Machine-learning estimates, not calculations

[surrogate r2SCAN+rVV10] C2/c Ta6S(100) on Pm-3m LaZn(110): work of separation = 2.6 J/m²
[surrogate r2SCAN+rVV10] ZrSe3(001) covered by LaCuO3(10-14) (remark: this method failed a lab check: work of separation): work of separation = 0.4 J/m²